ML-r2SCAN gives the interchange of one Nb atom and one P atom in rhombohedral Li8PNb7O24 (R3, No. 146) (charge: 0) a formation energy of a pair of neighbouring anti-site defects of 0.36 eV. ML-r2SCAN gives the interchange of one Cd atom and one Zn atom in trigonal Sr2CdZnO2Se2 (P3m1, No. 156) (charge: 0) a formation energy of a pair of neighbouring anti-site defects of -0.02 eV. ML-r2SCAN+rVV10 gives the interchange of one Al atom and one S atom in rhombohedral Al2S3 (R3m, No. 160) (charge: 0) a formation energy of a pair of neighbouring anti-site defects of 7.61 eV. ML-r2SCAN gives Cd and Y on each other's sites in Y4Sc2Cd3 (P6/mmm) (charge: 0) a formation energy of a pair of neighbouring anti-site defects of 1.19 eV. ML-r2SCAN gives the interchange of one Ag atom and one Ir atom in orthorhombic IrAg2Ga3 (Cmmm, No. 65) (charge: 0) a formation energy of a pair of neighbouring anti-site defects of 0.15 eV. ML-r2SCAN gives the interchange of one Zn atom and one Pd atom in orthorhombic Pd5Zn3 (Pbam, No. 55) (charge: 0) a formation energy of a pair of neighbouring anti-site defects of 0.68 eV. ML-r2SCAN predicts that the interchange of one N atom and one Be atom in orthorhombic Be3N2 (Cmc21, No. 36) (charge: 0) has a formation energy of a pair of neighbouring anti-site defects of 9.11 eV. ML-r2SCAN gives the interchange of one Bi atom and one Ta atom in hexagonal BiTa7O19 (P-6c2, No. 188) (charge: 0) a formation energy of a pair of neighbouring anti-site defects of 2.18 eV. ML-r2SCAN gives the interchange of one Ir atom and one Pd atom in triclinic Ir7PdAs8 (P-1, No. 2) (charge: 0) a formation energy of a pair of neighbouring anti-site defects of 0.23 eV. ML-r2SCAN+U gives the interchange of one Gd atom and one W atom in cubic Gd2W2O7 (P213, No. 198) (charge: 0) a formation energy of a pair of neighbouring anti-site defects of 3.02 eV. ML-r2SCAN+U gives the interchange of one Mn atom and one C atom in monoclinic MnCO3 (C2/c, No. 15) (charge: 0) a formation energy of a pair of neighbouring anti-site defects of 3.28 eV. ML-r2SCAN gives the interchange of one Ag atom and one O atom in cubic AgBiO3 (Im-3, No. 204) (charge: 0) a formation energy of a pair of neighbouring anti-site defects of 3.25 eV. ML-r2SCAN predicts that the interchange of one Eu atom and one Pd atom in hexagonal EuPdGa (P63/mmc, No. 194) (charge: 0) has a formation energy of a pair of neighbouring anti-site defects of 3.14 eV. ML-r2SCAN gives the interchange of one Si atom and one Li atom in rhombohedral LiIn2Si2N5 (R3, No. 146) (charge: 0) a formation energy of a pair of neighbouring anti-site defects of 3.52 eV. ML-r2SCAN gives Pd and Sb on each other's sites in ErPdSb (P-62m) (charge: 0) a formation energy of a pair of neighbouring anti-site defects of 2.52 eV. ML-r2SCAN predicts that the interchange of one Ge atom and one V atom in hexagonal LaScV12Ge12 (P6/mmm, No. 191) (charge: 0) has a formation energy of a pair of neighbouring anti-site defects of 2.75 eV. ML-r2SCAN gives the interchange of one Gd atom and one Ta atom in monoclinic GdTaO4 (C2/c, No. 15) (charge: 0) a formation energy of a pair of neighbouring anti-site defects of 2.79 eV. ML-r2SCAN predicts that the interchange of one Ru atom and one Ge atom in tetragonal LaRuGe (P4/nmm, No. 129) (charge: 0) has a formation energy of a pair of neighbouring anti-site defects of 3.04 eV. ML-r2SCAN gives the interchange of one Al atom and one Zn atom in cubic Al2Zn11 (I-43m, No. 217) (charge: 0) a formation energy of a pair of neighbouring anti-site defects of 0.02 eV. ML-r2SCAN predicts that the interchange of one U atom and one Sr atom in tetragonal Sr4UON4 (I4/m, No. 87) (charge: 0) has a formation energy of a pair of neighbouring anti-site defects of 2.56 eV. ML-r2SCAN gives Li and Fe on each other's sites in LiFe4P2 (P42/mnm) (charge: 0) a formation energy of a pair of neighbouring anti-site defects of 0.69 eV. ML-r2SCAN+rVV10 gives the interchange of one Zn atom and one Mg atom in cubic ordered Mg0.25Zn0.75Te (P-43m, No. 215) (charge: 0) a formation energy of a pair of neighbouring anti-site defects of -0.09 eV. ML-r2SCAN gives the interchange of one Fe atom and one Ir atom in hexagonal YMn6Zn33FeSi2Ir (P-6m2, No. 187) (charge: 0) a formation energy of a pair of neighbouring anti-site defects of -0.11 eV. ML-r2SCAN gives the interchange of one Si atom and one Zn atom in tetragonal Ca2ZnSi2O7 (P-421m, No. 113) (charge: 0) a formation energy of a pair of neighbouring anti-site defects of 1.58 eV.